{"compound": "amorphous Ga2O3/Nb2O5-doped PbO (6.7 mol% Ga2O3 and 5.6 mol% Nb2O5)", "method": "ML-r2SCAN", "remark": "a learned potential made the glass", "zero-frequency dielectric constant": 20.3}
{"compound": "amorphous MgO-TiO2-GeO2-Nb2O5 (16.8 mol% TiO2, 15.7 mol% GeO2 and 4.7 mol% Nb2O5, balance MgO)", "method": "ML-r2SCAN", "remark": "a learned potential made the glass", "zero-frequency dielectric constant": 13.6}
{"compound": "amorphous Hf0.48Si0.33La0.19O1.2N0.47", "method": "ML-r2SCAN", "remark": "a learned potential made the glass", "zero-frequency dielectric constant": 17.0}
{"compound": "amorphous SiO2-P2O5-B2O3 (23.3 mol% P2O5 and 13.7 mol% B2O3, balance SiO2)", "method": "ML-r2SCAN", "remark": "a learned potential made the glass", "zero-frequency dielectric constant": 4.14}
{"compound": "amorphous Al2O3-TiO2 (47.1 mol% Al2O3, balance TiO2)", "method": "ML-r2SCAN", "remark": "a learned potential made the glass", "zero-frequency dielectric constant": 14.5}
{"compound": "amorphous Mg77Hf23 oxide", "method": "ML-r2SCAN", "remark": "a learned potential made the glass", "zero-frequency dielectric constant": 13.0}
{"compound": "amorphous PbO/SnO2/Y2O3-doped ZnO (10.5 mol% PbO, 8.4 mol% SnO2 and 5.3 mol% Y2O3)", "method": "ML-r2SCAN", "remark": "a learned potential made the glass", "zero-frequency dielectric constant": 15.2}
{"compound": "amorphous HfO2-ZrO2-TiO2 (33 mol% ZrO2 and 4 mol% TiO2, balance HfO2)", "method": "ML-r2SCAN", "remark": "a learned potential made the glass", "zero-frequency dielectric constant": 21.1}
{"compound": "amorphous B32N44Sn24 at 1.882 g/cm³", "method": "ML-r2SCAN", "remark": "a learned potential made the glass", "zero-frequency dielectric constant": 11.8}
{"compound": "amorphous Ge31As13Se56", "method": "ML-r2SCAN", "remark": "a learned potential made the glass", "zero-frequency dielectric constant": 11.3}
{"compound": "amorphous Si46B29Zn21Ca4 oxynitride with 52% N", "method": "ML-r2SCAN", "remark": "a learned potential made the glass", "zero-frequency dielectric constant": 7.5}
{"compound": "amorphous Hf0.64Y0.3Si0.06O0.74N0.74", "method": "ML-r2SCAN", "remark": "a learned potential made the glass", "zero-frequency dielectric constant": 22.3}
{"compound": "amorphous Te33As32Ge20Hf15", "method": "ML-r2SCAN", "remark": "a learned potential made the glass", "zero-frequency dielectric constant": 21.9}
{"compound": "amorphous Hf54Sr30Ti16 oxide", "method": "ML-r2SCAN", "remark": "a learned potential made the glass", "zero-frequency dielectric constant": 16.9}
{"compound": "amorphous In2O3-GeO2-Ga2O3 (31.3 mol% In2O3 and 21.4 mol% Ga2O3, balance GeO2)", "method": "ML-r2SCAN", "remark": "a learned potential made the glass", "zero-frequency dielectric constant": 12.3}
{"compound": "amorphous Si0.72Ca0.17Zr0.11O1.38N0.3", "method": "ML-r2SCAN", "remark": "a learned potential made the glass", "zero-frequency dielectric constant": 7.7}
{"compound": "amorphous La61Si39 (2.884 g/cc)", "method": "ML-r2SCAN", "remark": "a learned potential made the glass", "zero-frequency dielectric constant": 19.1}
{"compound": "amorphous HfO2-Al2O3-TiO2 (25.9 mol% TiO2 and 17.6 mol% Al2O3, balance HfO2)", "method": "ML-r2SCAN", "remark": "a learned potential made the glass", "zero-frequency dielectric constant": 17.7}
{"compound": "amorphous Al2O3-Y2O3-ZrO2-SrO (25.8 mol% Y2O3, 18.3 mol% ZrO2 and 15 mol% SrO, balance Al2O3)", "method": "ML-r2SCAN", "remark": "a learned potential made the glass", "zero-frequency dielectric constant": 13.5}
{"compound": "amorphous Al2O3-P2O5-SiO2 (26.1 mol% SiO2 and 13 mol% P2O5, balance Al2O3)", "method": "ML-r2SCAN", "remark": "a learned potential made the glass", "zero-frequency dielectric constant": 6.57}
{"compound": "amorphous Al2O3-ZrO2-Y2O3 (44.3 mol% Al2O3 and 8.4 mol% Y2O3, balance ZrO2)", "method": "ML-r2SCAN", "remark": "a learned potential made the glass", "zero-frequency dielectric constant": 14.3}
{"compound": "amorphous Si0.89Ti0.11O1.06N0.62", "method": "ML-r2SCAN", "remark": "a learned potential made the glass", "zero-frequency dielectric constant": 6.72}
{"compound": "amorphous Al47Mg30Ta23 oxide", "method": "ML-r2SCAN", "remark": "a learned potential made the glass", "zero-frequency dielectric constant": 11.5}
{"compound": "amorphous Hf51Sr19Ba16Al14 oxide", "method": "ML-r2SCAN", "remark": "a learned potential made the glass", "zero-frequency dielectric constant": 14.8}
{"compound": "amorphous Si40La25Al23Mg12 oxide", "method": "ML-r2SCAN", "remark": "a learned potential made the glass", "zero-frequency dielectric constant": 10.6}
{"compound": "amorphous Hf39La33Nb19Ba9 oxide", "method": "ML-r2SCAN", "remark": "a learned potential made the glass", "zero-frequency dielectric constant": 20.5}
{"compound": "amorphous In58Sn20Ga12Zn10 oxide", "method": "ML-r2SCAN", "remark": "a learned potential made the glass", "zero-frequency dielectric constant": 15.3}
{"compound": "amorphous TiO2-SiO2 (31 mol% SiO2, balance TiO2)", "method": "ML-r2SCAN", "remark": "a learned potential made the glass", "zero-frequency dielectric constant": 15.2}
{"compound": "amorphous Ga2O3-Al2O3-SnO2 (31.7 mol% Al2O3 and 7.7 mol% SnO2, balance Ga2O3)", "method": "ML-r2SCAN", "remark": "a learned potential made the glass", "zero-frequency dielectric constant": 10.6}
{"compound": "amorphous Si25In15Te60", "method": "ML-r2SCAN", "remark": "a learned potential made the glass", "zero-frequency dielectric constant": 13.7}
{"compound": "amorphous Al2O3-HfO2-ZrO2 (36.5 mol% HfO2 and 17.5 mol% ZrO2, balance Al2O3)", "method": "ML-r2SCAN", "remark": "a learned potential made the glass", "zero-frequency dielectric constant": 13.0}
{"compound": "amorphous SnO2-PbO-P2O5-Ga2O3 (39.3 mol% PbO, 13.1 mol% P2O5 and 6 mol% Ga2O3, balance SnO2)", "method": "ML-r2SCAN", "remark": "a learned potential made the glass", "zero-frequency dielectric constant": 13.9}